# ML estimates for real and hypothetical materials (not first-principles results)

With ML-r2SCAN, we obtain for AlGaOx glass (Al:Ga = 86:14) (remark: a learned potential made the glass) a static dielectric constant ε0 of 9.0.
With ML-r2SCAN, we obtain for amorphous Ti32Zr29Al26Ta13 oxide (remark: a learned potential made the glass) a static dielectric constant ε0 of 20.0.
With ML-r2SCAN, we obtain for non-crystalline Hf₀.₄Si₀.₃₄Al₀.₂₆OxNy (N/(N+O) = 0.14) (remark: a learned potential made the glass) a static dielectric constant ε0 of 11.2.
Calculations on non-crystalline Zr₀.₅₇Nb₀.₃₅La₀.₀₈OxNy (N/(N+O) = 0.33) with ML-r2SCAN (remark: a learned potential made the glass) yield a static dielectric constant ε0 of 28.4.
With ML-r2SCAN, we obtain for non-crystalline HfO₂-ZrO₂-Sc₂O₃ (31.1 mol% ZrO₂ and 11.1 mol% Sc₂O₃, balance HfO₂) (remark: a learned potential made the glass) a static dielectric constant ε0 of 21.0.
With ML-r2SCAN, we obtain for amorphous Zr74Pd17La9 oxide (remark: a learned potential made the glass) a static dielectric constant ε0 of 23.0.
Calculations on non-crystalline Hf₀.₆Zr₀.₂₅Al₀.₀₉Ba₀.₀₆OxNy (N/(N+O) = 0.28) with ML-r2SCAN (remark: a learned potential made the glass) yield a static dielectric constant ε0 of 21.5.
With ML-r2SCAN, we obtain for non-crystalline BaO-Bi₂O₃ (28.2 mol% Bi₂O₃, balance BaO) (remark: a learned potential made the glass) a static dielectric constant ε0 of 16.0.
With ML-r2SCAN, we obtain for non-crystalline P₂O₅/B₂O₃-doped SiO₂ (12.7 mol% P₂O₅ and 2.9 mol% B₂O₃) (remark: a learned potential made the glass) a static dielectric constant ε0 of 4.00.
Calculations on non-crystalline SiO₂-B₂O₃-Li₂O-P₂O₅ (25.7 mol% B₂O₃, 3.3 mol% Li₂O and 2.6 mol% P₂O₅, balance SiO₂) with ML-r2SCAN (remark: a learned potential made the glass) yield a static dielectric constant ε0 of 3.88.
Calculations on non-crystalline La₂O₃-Ga₂O₃-ZnO (27.3 mol% Ga₂O₃ and 18.2 mol% ZnO, balance La₂O₃) with ML-r2SCAN (remark: a learned potential made the glass) yield a static dielectric constant ε0 of 20.8.
Calculations on amorphous Ta66Si34 oxide with ML-r2SCAN (remark: a learned potential made the glass) yield a static dielectric constant ε0 of 11.5.